LaHf$_3$In$_2$Si$_2$Pd$_6$ in R-3m, rhombohedral
functional: ML-DFT (r2SCAN)
shear modulus: 54 GPa

HfRh$_{31}$ in Pm-3m, cubic
functional: ML-DFT (r2SCAN)
shear modulus: 154 GPa

Mg$_6$SbPN$_2$ in Fm-3m, cubic
functional: ML-DFT (r2SCAN)
shear modulus: 71 GPa

La$_7$In$_3$PdSe$_8$ in P31m, trigonal
functional: ML-r²SCAN+rVV10
shear modulus: 26.3 GPa

Ca2AlPS6 in R3
functional: ML-r²SCAN+rVV10
shear modulus: 15.5 GPa

HfMnGa$_2$Sn$_2$ in P6/mmm, hexagonal
functional: ML-DFT (r2SCAN)
shear modulus: 51 GPa

Mg$_3$PdCu$_2$ in P4/mmm, tetragonal
functional: ML-DFT (r2SCAN)
shear modulus: 37.3 GPa

V$_6$SiC$_3$ in P2$_1$/m, monoclinic
functional: ML-DFT (r2SCAN)
shear modulus: 122 GPa

Hf$_2$Sc$_2$AlCu$_3$ in Pmm2, orthorhombic
functional: ML-DFT (r2SCAN)
shear modulus: 44.2 GPa

CrNi$_{12}$Cu$_3$ in P4/mmm, tetragonal
functional: ML-r²SCAN+rVV10
shear modulus: 97 GPa

LaInAg$_6$ in P-6m2, hexagonal
functional: ML-DFT (r2SCAN)
shear modulus: 20.7 GPa

MnV$_2$CrGeRh$_2$ in I4/mmm, tetragonal
functional: ML-DFT (r2SCAN)
shear modulus: 84 GPa

BeZn$_2$FeTe$_3$Se in I-42m, tetragonal
functional: ML-DFT (r2SCAN)
shear modulus: 26.6 GPa

Y$_6$OF$_{11}$ in P1, triclinic
functional: ML-r²SCAN+U
shear modulus: 39.9 GPa

Dy$_2$Be$_2$Se$_2$S$_3$ in P2$_1$/c, monoclinic
functional: ML-DFT (r2SCAN)
shear modulus: 42.3 GPa

Ca$_6$Y$_2$Tm$_3$ZrC$_9$ in C2, monoclinic
functional: ML-DFT (r2SCAN)
shear modulus: 29.6 GPa